Approximate values from a learned model for known or invented materials (not simulated directly)

ML-r2SCAN run on niobium gallium boride (NbGa3B2) (space group P-1, #2) finished: phonon-limited resistivity at 300 K = 23.5 μΩ cm